Estimates from a network trained on simulations for possibly hypothetical materials (not calculations):

MoO$_2$(001) [P4$_2$/mnm]/Rb$_2$ZnCl$_4$(001) [Pnma] Schottky contact by ML-r²SCAN+rVV10 with HSE06 band edges (remark: this method failed a lab check) => n-type Schottky barrier 1.6 eV
Ni$_3$P(110) [I$\bar{4}$]/Xe(100) [Fm$\bar{3}$m] Schottky contact by ML-r²SCAN+rVV10 with HSE06 band edges (remark: this method failed a lab check) => n-type Schottky barrier 3.3 eV
YCu$_5$(10$\bar{1}$0) [P6/mmm]/Cu$_2$ZnGeSe$_4$(101) [I$\bar{4}$2m] Schottky contact by ML-r²SCAN+rVV10 with HSE06 band edges (remark: this method failed a lab check) => n-type Schottky barrier 0.1 eV
LuIr$_2$(100) [Fd$\bar{3}$m]/BaTiO$_3$(010) [Amm2] Schottky contact by ML-r²SCAN+rVV10 with HSE06 band edges (remark: this method failed a lab check) => n-type Schottky barrier 0.2 eV